Rough figures, taken from calculations and perturbed at random

[approximate HSE06] 4H-SiC, complex of Cl substituting for C and substitutional P on the C sublattice: association energy for Cl_C(-1) + P_C(+1) → Cl_C–P_C(0) = 0.33 eV
[approximate HSE06] monoclinic HfO2 in P21/c, O vacancy: CBM-referenced depth of ε(+2/+1) = 1.71 eV